Q: What does ML-r²SCAN give for BaTm2ZnO5 (space group Pnma)?
A: The mean longitudinal polar phonon is 61.0 meV.

Q: What does ML-r²SCAN give for Sr2SO5 (space group C2/m)?
A: The mean longitudinal polar phonon is 42.1 meV.

Q: What does ML-r²SCAN give for Cs2NaAs3O9 (space group P21/c)?
A: The mean longitudinal polar phonon is 32.0 meV.

Task: estimate the ML-r2SCAN+rVV10 and r2SCAN result for Li6SbN (space group Cmme).
Answer: mean longitudinal polar phonon 47.4 meV

Task: estimate the ML-r²SCAN result for Rb5Ho4Si4O16F (space group I-4).
Answer: mean longitudinal polar phonon 53.2 meV

Task: estimate the ML-r²SCAN result for K2Na2Sm4Ta2O13 (space group C2/c).
Answer: mean longitudinal polar phonon 58.7 meV

Q: What does ML-r2SCAN+rVV10 and r2SCAN give for Ba2Tl2Pb2Br5Cl5 (space group Cm)?
A: The mean longitudinal polar phonon is 18.4 meV.

Task: estimate the ML-r²SCAN result for K2Pb2O3 (space group I213).
Answer: mean longitudinal polar phonon 44.1 meV